Machine-learning estimates for real and hypothetical materials

[ML-hybrid DFT (HSE06)] Cu2S3Ti (C2/m, no. 12), V_Cu (remark: further charges may be stable): transition level ε(0/-1) measured from the VBM = 0.03 eV
[ML-r²SCAN+rVV10] In3S2Se2 (C2/m): ΔE_f = -0.67 eV atom⁻¹
[ML-DFT (r2SCAN)] Ti (P63/mmc, no. 194), isolated Ge impurity: solution energy relative to the elemental solute = -1.35 eV
[ML-DFT (r2SCAN)] Ta2Mn3Nb9Mo6C5 (Pmmn), (001) surface: surface energy per unit area = 2.28 J/m2
[ML-DFT (r2SCAN)] Cd3PTe2 (Immm, no. 71): resistivity ρ at 300 K = 62 μΩ-cm
[ML-hybrid DFT (HSE06)] (210) Cs3F9NiZn2 surface (Pm-3m, no. 221), from the bulk band edges: ionization potential = 7.36 eV
[ML-DFT (r2SCAN)] As4CoW (P-3m1, no. 164): bulk modulus K = 122 GPa
[ML-r²SCAN with hybrid band edges] a-Sn0.8Hf0.2O1.22N0.52/4H-SiC (remark: a learned potential made the glass; this method failed a lab check): conduction band offset (CBO, barrier for electrons) = -1.41 eV
[ML-DFT (r2SCAN)] CuHfMgNi (F-43m, no. 216): estimated VBM–CBM gap = 0.00 eV
[ML-r²SCAN and r²SCAN+rVV10] BiK2Ni (Cmcm, no. 63): electronic dielectric constant = 8.7
[ML-DFT (r2SCAN)] P10Ru6Si3V4 (Ccce, no. 68): Drude plasma energy ħΩ_p = 1.65 eV
[ML-DFT (r2SCAN)] NiS4Sn2 (C2/m, no. 12): Drude plasma energy ħΩ_p = 1.50 eV
[ML-DFT (r2SCAN)] NbSn2 on an InAlP2(001) substrate: interfacial energy = 0.79 J/m2
[ML-DFT (r2SCAN)] HfSb4Sc3 (P1, no. 1): plasma energy ħω_p (r2SCAN) = 3.25 eV
[ML-DFT (r2SCAN)] MgScY2 (P4/mmm, no. 123): bulk modulus K = 43.2 GPa
[ML-DFT (r2SCAN)] Nb (Im-3m), dilute Y solute: solution energy relative to the elemental solute = 1.49 eV
[ML-DFT (r2SCAN)] K3S8Sc3Zr (R-3m, no. 166): rigidity modulus = 29.8 GPa
[ML-DFT (r2SCAN)] IrMg2O4 (C2221, no. 20): m_h* = 3.6 mₑ
[ML-r²SCAN+rVV10] melt-quenched amorphous Sb12Ge17Te54Se17 (remark: a learned potential made the glass): dens. = 5.34 g/cm^3
[ML-DFT (r2SCAN)] O12ReVW2 (P-1, no. 2): m_h* = 4.1 mₑ
[ML-r²SCAN+rVV10 with HSE06 band edges] MoSi2(110)/single-layer h-BN junction (remark: this method failed a lab check): n-type Schottky barrier = 2.61 eV
[ML-DFT (r2SCAN)] Pd6SnTi (I4/mmm, no. 139): estimated VBM–CBM gap = 0.00 eV
[ML-r²SCAN+rVV10 with HSE06 band edges] InSbSe (Cm, no. 8), V_Sb (remark: further charges may be stable): transition level ε(+1/0) measured from the VBM = 0.25 eV
[ML-DFT (r2SCAN)] L12 HfRh3: α_V/3 at 300 K = 8.4 ppm/°C